- KTa0.5Sb0.5O3/Sr0.5Pb0.5Zr0.25Hf0.75O3 heterojunction (substrate: SrZr0.5Hf0.5O3(001)): an ML model of a dielectric-dependent hybrid + SOC (remark: this method failed a lab check) ΔEc (Sr0.5Pb0.5Zr0.25Hf0.75O3 relative to KTa0.5Sb0.5O3) 0.95 eV
- β-Al0.75In0.25GaO3/β-Al0.75Ga1.25O3 heterojunction (substrate: β-Al0.25Ga1.75O3(−201)): an ML model of a dielectric-dependent hybrid + SOC (remark: this method failed a lab check) ΔEc (β-Al0.75Ga1.25O3 relative to β-Al0.75In0.25GaO3) 0.07 eV
- KNbO3/PbSnO3 on SrTiO3(001): an ML model of a dielectric-dependent hybrid + SOC (remark: this method failed a lab check) ΔEc (PbSnO3 relative to KNbO3) 0.79 eV
- AgTaO3/AgTaO3 on SrTiO3(001): an ML model of a dielectric-dependent hybrid + SOC (remark: this method failed a lab check) ΔEc (second layer relative to the first layer) -0.01 eV
- LaGaO3/PbSnO3 heterojunction (substrate: Ba0.5Ca0.5Zr0.25Hf0.75O3(001)): an ML model of a dielectric-dependent hybrid + SOC (remark: this method failed a lab check) ΔEc (PbSnO3 relative to LaGaO3) -1.65 eV
- SrZrO3/LaSc0.5Y0.5O3 heterojunction (substrate: SrZr0.5Hf0.5O3(001)): an ML model of a dielectric-dependent hybrid + SOC (remark: this method failed a lab check) ΔEc (LaSc0.5Y0.5O3 relative to SrZrO3) 1.12 eV
- β-Al1.25In0.5Ga0.25O3/β-Ga2O3 heterojunction (substrate: β-Al0.25Ga1.75O3(001)): an ML model of a dielectric-dependent hybrid + SOC (remark: this method failed a lab check) ΔEc (β-Ga2O3 relative to β-Al1.25In0.5Ga0.25O3) -0.41 eV
- β-Al0.5In0.5GaO3/β-Al1.25Ga0.75O3 heterojunction (substrate: β-Al0.25In0.25Ga1.5O3(010)): an ML model of a dielectric-dependent hybrid + SOC (remark: this method failed a lab check) ΔEc (β-Al1.25Ga0.75O3 relative to β-Al0.5In0.5GaO3) 1.31 eV
- β-Al0.5Ga1.5O3/β-Al0.5In0.25Ga1.25O3 heterojunction (substrate: β-Al1.5In0.25Ga0.25O3(001)): an ML model of a dielectric-dependent hybrid + SOC (remark: this method failed a lab check) ΔEc (β-Al0.5In0.25Ga1.25O3 relative to β-Al0.5Ga1.5O3) -0.24 eV
- β-In0.25Ga1.75O3/β-Al1.25In0.25Ga0.5O3 heterojunction (substrate: β-Al0.75Ga1.25O3(010)): an ML model of a dielectric-dependent hybrid + SOC (remark: this method failed a lab check) ΔEc (β-Al1.25In0.25Ga0.5O3 relative to β-In0.25Ga1.75O3) 1.03 eV
- β-Al1.5Ga0.5O3/β-Al1.5In0.5O3 heterojunction (substrate: β-Al0.5Ga1.5O3(001)): an ML model of a dielectric-dependent hybrid + SOC (remark: this method failed a lab check) ΔEc (β-Al1.5In0.5O3 relative to β-Al1.5Ga0.5O3) -0.53 eV
- Ba0.5Ca0.5SnO3/Ba0.5Sr0.5Sn0.25Ti0.75O3 on KNbO3(001): an ML model of a dielectric-dependent hybrid + SOC (remark: this method failed a lab check) ΔEc (Ba0.5Sr0.5Sn0.25Ti0.75O3 relative to Ba0.5Ca0.5SnO3) 0.09 eV